{"formula": "gallium-antimony-selenium glass (64 at.% Ga, 6 at.% Sb and 30 at.% Se)", "xc": "ML-r²SCAN+rVV10", "remark": "a learned potential made the glass", "elastic modulus [GPa]": 60}
{"formula": "silicon-tellurium-selenium glass (14 at.% Si, 73 at.% Te and 13 at.% Se)", "xc": "ML-r²SCAN+rVV10", "remark": "a learned potential made the glass", "elastic modulus [GPa]": 17.0}
{"formula": "amorphous Co61Hf26Ni9Al4", "xc": "ML-r2SCAN meta-GGA", "remark": "a learned potential made the glass; the modulus is about 15% above a fully relaxed glass's", "elastic modulus [GPa]": 135}
{"formula": "silver-gallium-tellurium glass (18 at.% Ag, 10 at.% Ga and 72 at.% Te)", "xc": "ML-r²SCAN+rVV10", "remark": "a learned potential made the glass", "elastic modulus [GPa]": 29.2}